| Compound | Space group | System | Method | Adsorption energy ΔE_S calculated with HSE06+D4 [eV] |
|---|---|---|---|---|
| VNi3 | #221 | (111)-oriented surface | an ML model of the study of adsorption in HSE06+D4 (starting from r²SCAN's structures) | -2.59 |